Estimates for ideal, clean interfaces

1. cubic LuRh<sub>2</sub> (110) on t-HfO<sub>2</sub> (001): ML-predicted r2SCAN+rVV10 (remark: this method failed a lab check: work of separation) work of separation 2.07 J/m²
2. Im-3m Fe(100) on Cmmm Ta5B6(010): ML-predicted r2SCAN+rVV10 work of separation 5.34 J/m²
3. tetragonal AlInAs<sub>2</sub> (001) [zincblende (100)] on tetragonal SnO (001): ML-predicted r2SCAN+rVV10 work of separation 0.29 J/m²
4. Cmcm LaRh(010) on P4/nmm Ba2OTe(001): ML-predicted r2SCAN+rVV10 (remark: this method failed a lab check: work of separation) work of separation 0.45 J/m²
5. P63/mmc Mg(10-10) on P6222 NbGe2(10-10): ML-predicted r2SCAN+rVV10 work of separation 1.8 J/m²
6. cubic Cu<sub>3</sub>Au (110) on orthorhombic V<sub>3</sub>B<sub>4</sub> (001): ML-predicted r2SCAN+rVV10 work of separation 3.82 J/m²
7. tetragonal Ti<sub>4</sub>O<sub>5</sub> (101) on cubic NaCl (110): ML-predicted r2SCAN+rVV10 (remark: this method failed a lab check: work of separation) work of separation 0.87 J/m²
8. FeSi-type PdGa (100) on orthorhombic CoB (001): ML-predicted r2SCAN+rVV10 work of separation 3.71 J/m²
9. Fm-3m Pd(110) on P4/nmm BiOCl(001): ML-predicted r2SCAN+rVV10 (remark: this method failed a lab check: work of separation) work of separation 0.82 J/m²
10. fcc Cu (110) on B1 LuN (100): ML-predicted r2SCAN+rVV10 (remark: this method failed a lab check: work of separation) work of separation 1.66 J/m²
11. trigonal IrGe<sub>4</sub> (0001) on ε-Ni<sub>3</sub>N (0001): ML-predicted r2SCAN+rVV10 work of separation 3.51 J/m²
12. P-3m1 Nd2O2Se(0001) on P212121 BeO2H2(101): ML-predicted r2SCAN+rVV10 work of separation 0.86 J/m²
13. hexagonal Nb<sub>2</sub>GaC (0001) on cuprite Cu<sub>2</sub>O (111): ML-predicted r2SCAN+rVV10 (remark: this method failed a lab check: work of separation) work of separation 4.1 J/m²
14. Fm-3m Co2MnAl(111) on F-43m AlP(111)A: ML-predicted r2SCAN+rVV10 (remark: this method failed a lab check: work of separation) work of separation 3.08 J/m²
15. trigonal Ti<sub>2</sub>O (0001) on SiO<sub>2</sub> (101) [P4<sub>1</sub>2<sub>1</sub>2]: ML-predicted r2SCAN+rVV10 (remark: this method failed a lab check: work of separation) work of separation 3.51 J/m²
16. tetragonal FePt (100) on tetragonal AgAuF<sub>4</sub> (100): ML-predicted r2SCAN+rVV10 (remark: this method failed a lab check: work of separation) work of separation 2.99 J/m²
17. interface between Ba (110) and NiSi (210): ML-predicted r2SCAN+rVV10 (remark: this method has passed no lab check, and failed one on pairs that react) work of separation 2.3 J/m²
18. β-Ta<sub>2</sub>N (10-10) on tetragonal TeO<sub>2</sub> (100): ML-predicted r2SCAN+rVV10 (remark: this method failed a lab check: work of separation) work of separation 3.75 J/m²
19. cubic Cu<sub>3</sub>Au (110) on hexagonal Nb<sub>3</sub>Te<sub>4</sub> (10-10): ML-predicted r2SCAN+rVV10 work of separation 1.76 J/m²
20. F-43m AlSb(100) on Pm-3m CsBr(100): ML-predicted r2SCAN+rVV10 work of separation 0.93 J/m²
21. MgCu2-type ZrW<sub>2</sub> (110) on cubic LaMg (110): ML-predicted r2SCAN+rVV10 work of separation 3.13 J/m²
22. NaCl-type ThP (100) on tetragonal InGaSb<sub>2</sub> (001) [zincblende (100)]: ML-predicted r2SCAN+rVV10 (remark: this method failed a lab check: work of separation) work of separation 1.13 J/m²
23. P6/mmm TiB2(0001) on Pbca HfO2(010): ML-predicted r2SCAN+rVV10 (remark: this method failed a lab check: work of separation) work of separation 3.55 J/m²
24. P-Ti<sub>3</sub>AlC (111) on hexagonal NbN (10-10): ML-predicted r2SCAN+rVV10 work of separation 4.01 J/m²
25. Pm-3m LuPd(110) on Fm-3m Tl2PtCl6(100): ML-predicted r2SCAN+rVV10 (remark: this method failed a lab check: work of separation) work of separation 1.51 J/m²
26. Cmcm YSi(001) on Pmmn Cu3Al(001): ML-predicted r2SCAN+rVV10 work of separation 2.2 J/m²
27. hexagonal Zr (0001) on tetragonal Zr<sub>2</sub>Si (001): ML-predicted r2SCAN+rVV10 work of separation 3.55 J/m²
28. Pm-3m SmRh(110) on P43212 ZnP2(001): ML-predicted r2SCAN+rVV10 (remark: this method failed a lab check: work of separation) work of separation 1.89 J/m²
29. hexagonal PtSb (10-10) on hexagonal WN (10-10): ML-predicted r2SCAN+rVV10 work of separation 0.74 J/m²
30. P21/c As2S3(010) on P63/mmc WS2(0001): ML-predicted r2SCAN+rVV10 work of separation 0.27 J/m²
31. cubic Fe (110) on cubic AgSbF<sub>6</sub> (110): ML-predicted r2SCAN+rVV10 (remark: this method failed a lab check: work of separation) work of separation 1.16 J/m²
32. P63/mmc Ti3Al(10-10) on Fm-3m Rb2S(111): ML-predicted r2SCAN+rVV10 (remark: this method failed a lab check: work of separation) work of separation 1.06 J/m²